MgS0.75Te0.25/Al0.5625Ga0.4375As0.4375Sb0.5625 on InP(001)
functional: ML-HSE06 + spin-orbit coupling
remark: this method failed a lab check
valence band offset (first layer relative to the second layer): -1.64 eV